These calculated values have been blurred a little, so none is exact.

For an aluminum atom occupying a boron lattice site paired with an aluminum atom occupying a boron lattice site in hexagonal boron nitride (remark: Al_B–Al_B(0) has rearranged away from the named sites), the pairing energy for neutral defects (positive means attraction) expected from approximate HSE06 hybrid DFT is about 0.2 eV.
If approximate HSE06 hybrid DFT is used for C on B's site next to a vacancy of N in h-BN (P63/mmc) (remark: C_B–v_N can rearrange into a lower defect), the resulting (+1/0) CTL below the CBM is 3.39 eV.
What does approximate r2SCAN meta-GGA give for the solute-vacancy binding energy (positive = attractive) of migration of the Pd$_{Ir}$–v$_{Ir}$ pair in fcc iridium? 0.08 eV.
The migration barrier in the (0 0 1) plane that approximate r2SCAN meta-GGA assigns to Ca migration by the interstitial mechanism in WSe2 (P63/mmc, bulk 2H, charge +2) (remark: r2SCAN's barrier changed by -0.26 eV from the smaller supercell to the larger, so it may not be converged in the cell's size) is about 1.1 eV.
System: C for Si in the film (site 10, with 4 Ti and 4 Si as neighbours) at a contact of amorphous Ti0.33Si0.67 on Si, sample 3; functional: approximate r2SCAN (VASP, relaxed); segregation energy relative to the bulk: -1.2 eV.
For Al on Si's site next to Bi on Si's site in diamond cubic Si (Fd-3m), the approximate r2SCAN meta-GGA pairing energy for (Al$_{Si}$–Bi$_{Si}$)$^{0}$ from Al$_{Si}^{-1}$ + Bi$_{Si}^{+1}$ (positive means attraction) is 0.64 eV.
The approximate r2SCAN meta-GGA value of the segregation energy from bulk In$_{0.5}$Al$_{0.5}$As for Sn incorporated on Al or In sites at the In$_{0.5}$Al$_{0.5}$As/InP(001) heterojunction interface (1.43×10¹⁴ per cm²) is about -0.02 eV.
Question: For 1L-WTe$_2$/1L-WSSe (remark: this method failed a lab check: barrier for holes), what is the VBO (bottom layer − the top layer) in approximate r2SCAN+rVV10 with HSE06 band edges? Answer: -0.7 eV.
